# Neural-network predictions (not simulated directly)

Q: What does ML-r2SCAN and r2SCAN+rVV10 give for Al₄Cd₃Si₄HgAs₁₂ (P1, #1)?
A: The static relative permittivity is 13.

Task: estimate the ML-r2SCAN+rVV10 result for non-crystalline Ti₀.₅₅Zn₀.₂₈Ba₀.₀₉Ta₀.₀₈O₁.₆₇ (remark: a learned potential made the glass).
Answer: Young's modulus (Y) 101 GPa

Q: What does ML-r2SCAN+U give for Ba₃MgSb₂O₉ (C2/m, #12) (at a temperature of 300 K)?
A: The isotopically pure κph is 4 W m⁻¹ K⁻¹.

Task: estimate the ML-HSE result for the (0001) K₂GaSb₃Te₄Se surface (R3̄m, #166) (from the bulk band edges).
Answer: ionization potential (IP) 3.4 eV

Q: What does ML-r2SCAN+rVV10 with HSE06 band edges give for rock-salt LaBi(100) on rhombohedral CdCl₂(0001), fit 2 (remark: this method failed a lab check)?
A: The electron Schottky barrier is 0.1 eV.

Q: What does ML-r2SCAN+rVV10 give for Np4NbTb8 (Cm)?
A: The shear modulus μ is 31 GPa.

Task: estimate the ML-r²SCAN result for the (010) Mn₉Zn₄Fe₃Co₂ surface (Amm2, #38).
Answer: surface energy σ 1.8 J/m^2

Q: What does ML-r2SCAN+rVV10 with HSE06 band edges give for cubic YH₂(111) on Ruddlesden-Popper Ba₂ZrS₄(001) (remark: this method failed a lab check)?
A: The electron Schottky barrier is -0.9 eV.

Task: estimate the ML model of a dielectric-dependent hybrid with spin–orbit coupling result for a SrSnO₃/BiScO₃ heterostructure, (001) orientation, at the in-plane lattice constant of KNbO₃ (remark: this method failed a lab check).
Answer: Ec(BiScO₃) - Ec(SrSnO₃) 0.6 eV

Q: What does ML-r²SCAN give for MoSi₂N₄ (R3m, #160) (remark: without LO-TO splitting)?
A: The highest optical phonon frequency at Γ is 992 cm-1.

Q: What does ML-r2SCAN+rVV10 give for YBi₃O₄Cl₄ (Amm2, #38)?
A: The effective mass of electrons is 0.4 m_e.

Q: What does ML-r²SCAN give for ScNb₃O₆ (P6₃22, #182)?
A: The static relative permittivity is 15.

Q: What does ML-r2SCAN with hybrid band edges give for the amorphous GaO₁.₂₉N₀.₁₄/Si interface (remark: a learned potential made the glass; this method failed a lab check)?
A: The conduction-edge offset (Ga₁O₁.₂₉N₀.₁₄ relative to Si) is -0.6 eV.

Q: What does ML-r2SCAN+rVV10 give for ZnAl₂Te₂Se₂ (Cmc2₁, #36)?
A: The hole effective mass is 0.7 m_e.

Task: estimate the ML-r²SCAN result for Nd₄Mg₂TiO₂₀ (I4/m, #87).
Answer: bulk modulus B0 113 GPa

Task: estimate the ML-r2SCAN+rVV10 with HSE06 band edges result for P6/mmm TaB2(0001) on P63mc ZnO(10-10) (remark: this method failed a lab check).
Answer: electron Schottky barrier -0.1 eV